Formula & Symmetry & Method & Vibrational free energy at 298 K [meV/atom] \\
\hline
lithium mercury bromide LiHg₂Br₅ & P2₁/m & ML-r²SCAN+rVV10 & -75 \\
intermetallic ScTiIrZn & F4̄3m & ML-r2SCAN & -22 \\
AgInSeS & Cc & ML-r2SCAN & -46 \\
terbium gallium phosphide TbGaP & C2 & ML-r2SCAN & -23 \\
ZnTaO₂N & Pmc2₁ & ML-r2SCAN & 35 \\
CaMn₃GaB₂SbO₁₀ & Cc & ML-r2SCAN & 51 \\
La₂Mn₂V₃Ga₃F₂₈ & R3̄ & ML-r²SCAN+U & 17 \\
sodium lithium rhodium hydride Na₂LiRhH₄ & Cmcm & ML-r2SCAN & 86 \\
As2Te2S & C2/c & ML-r²SCAN+rVV10 & -46 \\
CsSbS2 & C2/c & ML-r²SCAN+rVV10 & -50 \\
Ag₆GeO₄(SeO₄) & I4₁/amd & ML-r2SCAN & 4 \\
Ge₂PtSbO₆ & C2/m & ML-r2SCAN & 35 \\